Crystal; Theory; Remark; Young's modulus [GPa]
a-Ge50Te8Se42 (at.%); ML-r2SCAN+rVV10; a learned potential made the glass; 30.0
amorphous In13Ga5S76Se6; ML-r2SCAN+rVV10; a learned potential made the glass; 19.4
amorphous As33Ge11Si12Se44; ML-r2SCAN+rVV10; a learned potential made the glass; 19.1
amorphous Ta70Zr16B8C6; ML-r2SCAN; "a learned potential made the glass; the modulus is about 15% above a fully relaxed glass's"; 140
amorphous Fe67Co23B10; ML-r2SCAN; "a learned potential made the glass; the modulus is about 15% above a fully relaxed glass's"; 159
a-(GeO2)0.58(SiO2)0.38(CaO)0.04; ML-r2SCAN+rVV10; a learned potential made the glass; 53
amorphous Al51Fe49 oxide; ML-r2SCAN+rVV10; a learned potential made the glass; 128
a-Si9P42N21H28 (at.%, density 1.893 g/cm³); ML-r2SCAN+rVV10; a learned potential made the glass; 48.0
a-(CaO)0.734(Al2O3)0.215(B2O3)0.051; ML-r2SCAN+rVV10; a learned potential made the glass; 80
a-Ti9C91 (at.%, density 3.100 g/cm³); ML-r2SCAN+rVV10; a learned potential made the glass; 612
a-(Ga2O3)0.408(SnO2)0.31(ZnO)0.282; ML-r2SCAN+rVV10; a learned potential made the glass; 117
a-Ge4Sb44Se52 (at.%); ML-r2SCAN+rVV10; a learned potential made the glass; 20.6
amorphous Ge29Sb24Se47; ML-r2SCAN+rVV10; a learned potential made the glass; 26.0
a-(SiO2)0.571(ZrO2)0.33(Y2O3)0.099; ML-r2SCAN+rVV10; a learned potential made the glass; 90
a-Te71Se29 (at.%); ML-r2SCAN+rVV10; a learned potential made the glass; 17.8
amorphous Si71Al29 oxynitride with 63% N; ML-r2SCAN+rVV10; a learned potential made the glass; 196
a-(HfO2)0.518(La2O3)0.205(PbO)0.181(SiO2)0.096; ML-r2SCAN+rVV10; a learned potential made the glass; 87
a-(ZrO2)0.655(Al2O3)0.149(WO3)0.195; ML-r2SCAN+rVV10; a learned potential made the glass; 114
amorphous Sc30Zr31Y22La17 oxide; ML-r2SCAN+rVV10; a learned potential made the glass; 120
a-(Ta2O5)0.5(Al2O3)0.318(TiO2)0.182; ML-r2SCAN+rVV10; a learned potential made the glass; 105
Co71Ta4P25 metallic glass (at.%); ML-r2SCAN; "a learned potential made the glass; the modulus is about 15% above a fully relaxed glass's"; 176
a-(P2O5)0.537(HfO2)0.374(Al2O3)0.089; ML-r2SCAN+rVV10; a learned potential made the glass; 65
amorphous Fe90B5Zr5; ML-r2SCAN; "a learned potential made the glass; the modulus is about 15% above a fully relaxed glass's"; 141
amorphous Ta50Nb39Si11 oxynitride with 50% N; ML-r2SCAN+rVV10; a learned potential made the glass; 131
a-Zn9As47Se44 (at.%); ML-r2SCAN+rVV10; a learned potential made the glass; 21.0
amorphous Nb45Si30Hf25 oxide; ML-r2SCAN+rVV10; a learned potential made the glass; 75
a-Ga28Sb18Te54 (at.%); ML-r2SCAN+rVV10; a learned potential made the glass; 27.6
amorphous Al58Si34B8 oxynitride with 50% N; ML-r2SCAN+rVV10; a learned potential made the glass; 181
a-Si61C22N17 (at.%, density 2.398 g/cm³); ML-r2SCAN+rVV10; a learned potential made the glass; 158
amorphous Ga54Si26Mg20 oxynitride with 50% N; ML-r2SCAN+rVV10; a learned potential made the glass; 141
Fe42Co35B23 metallic glass (at.%); ML-r2SCAN; "a learned potential made the glass; the modulus is about 15% above a fully relaxed glass's"; 187
a-(SiO2)0.744(Ta2O5)0.22(BaO)0.037; ML-r2SCAN+rVV10; a learned potential made the glass; 68